Rough figures, taken from calculations and perturbed at random.

Q: What is the approximate r²SCAN interfacial segregation energy relative to bulk Si0.5Ge0.5 for Mg substituting for Ge or Si at the Si0.5Ge0.5/Si(110) heterointerface (1.19 × 10¹⁴ atoms per square centimeter) (remark: another sort of site lies lower; the alloy is an ordered stand-in)? A: -0.02 eV.
Estimated charge-state transition level (0/-1) referenced to the VBM for zinc at the tin position complexed with niobium at the tin position in rutile tin(IV) oxide (P4_2/mnm) (approximate r²SCAN): about 0.00 eV.
The approximate r2SCAN+rVV10 with HSE06 band edges VBO (MoTeS − GaSe) for GaSe/MoTeS bilayer (remark: this method failed a lab check: barrier for holes) is about -0.07 eV.
With exchange and correlation described by approximate r2SCAN with HSE06 band edges, the φBp for HfRh3 on Ga2AsSb(110) (remark: this method failed its lab check) is about 0.27 eV.
Next is diffusion of the W_Mo-V_Mo complex in molybdenum, where approximate r²SCAN puts the solute-vacancy binding energy (positive = attractive) at about 0.04 eV.
This section concerns an InP/In0.875Al0.125As0.1875P0.8125 heterostructure (substrate: In0.25Ga0.75As(110)), whose CBO (In0.875Al0.125As0.1875P0.8125 − InP) in approximate HSE06 with spin–orbit coupling is about 0.18 eV.
When a MgSe/InP heterostructure (substrate: InP(110)) (remark: this method failed a lab check: barrier for electrons) is treated with approximate HSE06 with spin–orbit coupling, the CBO (InP − MgSe) is -0.79 eV.
Result for strontium at the hafnium position complexed with carbon at the oxygen position in polar orthorhombic hafnium(IV) oxide (Pca2_1), approximate r²SCAN level, lowest energy found relative to the nearest-neighbour configuration for defects 4.07 Å apart in charge state -4: about -1.1 eV.
Our approximate HSE estimate of the E_bind for neutral defects (energy released on pairing) for a potassium interstitial defect complexed with sulfur at the oxygen position in α-quartz silicon(IV) oxide (remark: the host may rearrange around S_O–K_i(0)) is 0.8 eV.
Result for a missing calcium atom complexed with oxygen at the fluorine position in fluorite calcium difluoride (remark: the host may rearrange around O_F–v_Ca(-1); O_F–v_Ca can rearrange into a lower defect; the host may rearrange around O_F(+1)), approximate HSE level, E_bind for O_F^+1 + V_Ca^-2 -> (O_F–V_Ca)^-1 (energy released on pairing): 1.88 eV.
Question: For diffusion of the Mg_Ti-V_Ti complex in anatase titanium(IV) oxide (I4_1/amd, q=-6) (remark: The guest and the vacancy have formal charges of one sign, so they may repel, and be kept together only by the definition), what is the energy at the top of the highest solute-atom jump in approximate HSE? Answer: 2.66 eV.
The approximate HSE data give the E_bind for Ga_Hf^0 + La_Hf^0 -> (Ga_Hf–La_Hf)^0 (energy released on pairing) for lanthanum at the hafnium position complexed with gallium at the hafnium position in hafnium zirconate (Pc, atomically ordered alloy) (remark: the host may rearrange around Ga_Hf–La_Hf(0)) as about 1.4 eV.
Checked the approximate HSE charge-state transition level (-2/-3) referenced to the VBM for a missing gallium atom complexed with nitrogen at the phosphorus position in gallium monophosphide (remark: N_P–v_Ga can rearrange into a lower defect) and got 1.28 eV.
At the approximate r2SCAN with HSE06 band edges level, the φBp for Sn on N-terminated diamond(111) (remark: this method failed its lab check) is about 4.99 eV.
The approximate HSE result for the E_bind for Hf_Al^+1 + N_O^+1 -> (Hf_Al–N_O)^+2 (energy released on pairing) of Hf on Al's site next to N on O's site in α-Al2O3 (R-3c) is -0.30 eV.
The approximate r²SCAN value of the interfacial segregation energy relative to bulk In0.5Al0.5As for Fe in place of Al or In at the interface of In0.5Al0.5As on InP(001) (1.43×10¹⁴ per cm²) is about -0.10 eV.
